Crystal & Method & Remark & n-type Schottky barrier height [eV] \\
\hline
NbIr3(110)/Sr3Ti2O7(001), fit 2 & ML-r2SCAN+rVV10 with HSE06 band edges & this method failed a lab check & 0.10 \\
P63/mmc La(0001) on Fm-3m LiBr(100) & ML-r2SCAN+rVV10 with HSE06 band edges & this method failed a lab check & 1.64 \\
R3m NiS(02-21) on F-43m InAs(110) & ML-r2SCAN+rVV10 with HSE06 band edges & this method failed a lab check & -0.24 \\
ScPt(111)/WSe2(0001) & ML-r2SCAN+rVV10 with HSE06 band edges & this method failed a lab check & 0.45 \\
Pm-3m PdCu3(110) on F-43m InAs(110) & ML-r2SCAN+rVV10 with HSE06 band edges & this method failed a lab check & -0.28 \\
Pbcn Mo2C(101) on F-43m GaP(100), fit 2 & ML-r2SCAN+rVV10 with HSE06 band edges & this method failed a lab check & 1.42 \\
SrHg(100)/Fe2O3(01-12) & ML-r2SCAN+rVV10 with HSE06 band edges & this method failed a lab check & 1.01 \\
Sb2Te(0001)/SrHfO3(010) & ML-r2SCAN+rVV10 with HSE06 band edges & this method failed a lab check & 3.39 \\
Ru(10-11)/NdOBr(001) & ML-r2SCAN+rVV10 with HSE06 band edges & this method failed a lab check; 4f levels left out & 1.82 \\
Co2FeAl(110)/Ca2SnO4(010) & ML-r2SCAN+rVV10 with HSE06 band edges & this method failed a lab check & 1.09 \\
NiAl(110)/GaSe(0001) (P63/mmc), fit 2 & ML-r2SCAN+rVV10 with HSE06 band edges & this method failed a lab check & 0.73 \\
P63/mcm Nb5N6(0001) on Cm InGa3N4(010) [wurtzite (11-20)] & ML-r2SCAN+rVV10 with HSE06 band edges & this method failed a lab check & 0.05 \\
TiAlN2(001) [rock salt (100)]/ThS2(100) & ML-r2SCAN+rVV10 with HSE06 band edges & this method failed a lab check & -0.17 \\
NiSi(011)/BaF2(110) & ML-r2SCAN+rVV10 with HSE06 band edges & this method failed a lab check & 2.53 \\
CuTe(001)/RbLuS2(0001) & ML-r2SCAN+rVV10 with HSE06 band edges & this method failed a lab check & 3.05 \\
hexagonal Co(10-10)/rhombohedral GeTe(11-20) & ML-r2SCAN+rVV10 with HSE06 band edges & this method failed a lab check & 0.52 \\